Rough figures, taken from calculations and perturbed at random

## wurtzite AlN (P63mc), Ge on Al's site next to interstitial N
approximate HSE06 results
pair binding energy (isolated defects minus complex) for Ge_Al^1- + N_i^1- -> (Ge_Al-N_i)^2-: 1.03 eV

## diamond cubic silicon (Fd-3m, cubic), S–Bi defect pair (S_Si–Bi_Si)
approximate HSE06 results
trap level E_t − E_v (1+/0): 0.33 eV

## m-hafnia, Ta–La defect pair (Ta_Hf–La_Hf)
approximate HSE06 results
pair binding energy (isolated defects minus complex) for La_Hf^1- + Ta_Hf^1+ -> (La_Hf-Ta_Hf)^0: 0.03 eV

## calcium fluoride (CaF2) (Fm-3m, cubic), migration of the Si interstitial, fluorite-type, 4+ charge state
approximate HSE06 results
remark: 8 of the search's elastic bands or relaxations gave no result, which could hide a lower path; r2SCAN's barrier changed by -0.53 eV from the smaller supercell to the larger, so it may not be converged in the cell's size; Not every hop of the path was converged in the final supercell; The lowest form's or the saddle's largest moves, in the smaller cell and then in HSE06, add up to over 0.8 Å, so HSE06's value is less sure
ΔE_m for 3D migration: 1.91 eV

## 4H-SiC (P63mc), Mg on Si's site next to a vacancy of Si
approximate HSE06 results
remark: Mg_Si–v_Si(0) can rearrange into a lower defect; Mg_Si–v_Si can rearrange into a lower defect; v_Si can rearrange into a lower defect
pair binding energy (isolated defects minus complex) for neutral pair from neutral constituents: 1.18 eV

## zinc blende gallium(III) arsenide, vacancy–S defect pair (V_Ga–S_As)
approximate HSE06 results
remark: v_Ga can rearrange into a lower defect
pair binding energy (isolated defects minus complex) for S_As^1+ + V_Ga^3- -> (S_As-V_Ga)^2-: 1.69 eV

## boron nitride (BN) (F-43m, cubic), migration of the Hf interstitial, zinc-blende, 2+ charge state
approximate r²SCAN results
ΔE_m for 3D migration: 3.91 eV

## InGaZnO4 (P2/m), Sn on Ga's site next to a vacancy of In, an ordered alloy
approximate HSE06 results
remark: Sn_Ga–v_In(+2) can rearrange into a lower defect; the host may rearrange around Sn_Ga–v_In(+2); a lower state of Sn_Ga–v_In(+2) may be missing; Sn_Ga–v_In can rearrange into a lower defect; the host may rearrange around v_In(0)
pair binding energy (isolated defects minus complex) for Fermi energy at the valence band edge: 0.72 eV